A fitted model's guesses for materials that may not exist (not first-principles results)

With ML-DFT (r2SCAN), we obtain for Si(CN2)2 (Pn-3m) a modulus of rigidity (G) of 23.8 GPa. Calculations on AgUPu$_4$K$_2$O$_{16}$ (No. 1) with ML-hybrid DFT (HSE06) yield an ε$_{inf}$ of 4.78. With ML-r²SCAN+rVV10 with HSE06 band edges, we obtain for MoSSe monolayer (S side down) supported on Tl (10$\bar{1}$0) (remark: this method failed a lab check) an n-type SBH of 0.18 eV. With ML-r²SCAN+rVV10, we obtain for P2/c GdTaO4(001) on P42/mnm MgSb2O6(101) (remark: this method failed a lab check) an ideal work of separation (W$_{sep}$) of 1.71 J m-2. With ML-DFT (r2SCAN), we obtain for AlRb$_3$H$_6$ (No. 225) an electron band mass of 0.44 m_e. With ML-DFT (r2SCAN), we obtain for PbFe2O4 (Ama2) an ε(0) of 19.9. With ML-r²SCAN+rVV10 with HSE06 band edges, we obtain for cubic HfW$_2$ (111)/cubic Si (111) (remark: this method failed a lab check) an n-type SBH of 0.34 eV. With ML-r²SCAN+rVV10 with HSE06 band edges, we obtain for monolayer WSSe (Se side down) on ZrSiS (remark: this method failed a lab check) an n-type SBH of 1.56 eV. Calculations on Sn$_4$CaSe$_5$ (No. 129) with ML-r²SCAN+rVV10 yield a bulk modulus of 53 GPa. With ML-hybrid DFT (HSE06), we obtain for PbSr$_5$Se$_6$(001) (No. 12) (from the bulk band edges) an ionization potential of 4.97 eV. Calculations on the AlAs/AlP$_{1-x}$Sb$_x$ (x = 0.0625) heterojunction, (110) orientation, at the in-plane lattice constant of GaAs with ML-HSE06+SOC (remark: this method failed a lab check) yield a barrier height for electrons going from AlAs to AlP$_{0.9375}$Sb$_{0.0625}$ of -0.29 eV. With ML-DFT (r2SCAN), we obtain for InLa$_3$S$_6$(11$\bar{2}$3) (No. 148) a surface formation energy of 0.55 J m-2. Calculations on Tc migration by the vacancy mechanism in W2Tc5Ge2 (Cmcm) (path: the easiest) with ML-r²SCAN on a learned potential's paths yield a diffusion barrier of 2.14 eV. With ML-PBE0, we obtain for ReTmO$_5$ (No. 20) an ε(0) of 7.2. With ML-r²SCAN+rVV10, we obtain for Cd (0001) on baddeleyite-type ZrO$_2$ (001) (remark: this method failed a lab check) a separation work of 0.56 J m-2. With ML-DFT (r2SCAN), we obtain for a Rh$_2$Si contact on GaN (10$\bar{1}$0) an interfacial energy γ of 1.68 J m-2.